This document contains no calculations or measurements, only machine-learned estimates of what each named method would give. Some random noise has been added.

What does estimated r2SCAN meta-GGA give for the best-site segregation energy of the magnesium-on-Si substitution at the interface of NbPtSi on Si (001) (remark: an idealized interface)? -3.14 eV.
For a system consisting of the W (110)-on-aluminium diboride-structured ScB<sub>2</sub> (10-11) interface carrying 11.9 atoms/nm² of carbon (remark: not checked against measurements), the estimated r2SCAN meta-GGA relaxed work of separation is about 3.9 J/m².
With exchange and correlation described by estimated HSE06 hybrid DFT, the trap binding energy (last interstitial only, all species neutral, positive if trapped) for an extra sodium atom between lattice sites trapped by a complex of one vacancy and one Al on adjoining lattice sites in diamond-cubic germanium is about 1.5 eV.
The value we adopt for the estimated r2SCAN meta-GGA interfacial work of separation (both surfaces relaxed, impurity retained by the one that binds it more strongly) of the Ag (111)-on-Ru-terminated caesium chloride-structured RuSi (111) interface carrying carbon at 1.7 atoms per nm² (remark: not checked against measurements) is about 2.1 J/m².
Estimated r2SCAN meta-GGA predicts the work of adhesion (energy per area to part the interface into relaxed surfaces, leaving the impurity where the energy is lower) for Rh (111) in contact with olivine-structured BeAl<sub>2</sub>O<sub>4</sub> (100) across an interface containing zirconium at a dose of 7.3e14 cm^-2 (remark: not checked against measurements) to be 3.11 J/m².
When titanium at an interstitial site at the boundary between Si (001) and a film of Zr<sub>5</sub>Ge<sub>3</sub> (remark: an idealized interface) is treated with estimated r2SCAN meta-GGA, the segregation energy (final minus initial energy as the dopant leaves the semiconductor interior for the best interface site) is -2.7 eV.
System: a single aluminum interstitial sitting between the V<sub>3</sub>Ge film and the SiGe (001) surface (remark: an idealized interface); functional: estimated r2SCAN meta-GGA; segregation energy (best interface site versus semiconductor bulk, negative values favour pile-up): -2.7 eV.
Estimated HSE06 hybrid DFT pairing energy (> 0 is attractive) for neutral pair from neutral constituents for a pair made of B at a substitutional site and Sn at a substitutional site in α-Ge: 0.66 eV.
The predicted E$_{b}$ for neutral pair from neutral constituents (> 0 is attractive) for the Zn$_{Si}$-H$_{O}$ associate in zircon (ZrSiO$_{4}$), using estimated HSE06 hybrid DFT, is 3.25 eV.
Estimated segregation energy per dopant atom for indium at a site normally held by Si at the interface that Si (001) forms with Tb<sub>2</sub>O<sub>3</sub> (remark: an idealized interface; a learned potential made the glass) (estimated r2SCAN meta-GGA): about 0.05 eV.
In the case of an interface between La<sub>2</sub>Ni<sub>3</sub> (relaxed from COD 1540869) and Si (001) containing gallium substituting for Si (remark: an idealized interface), the interfacial segregation energy (energy at the preferred interface site, taking the semiconductor interior as zero) from estimated r2SCAN meta-GGA is -1.1 eV.
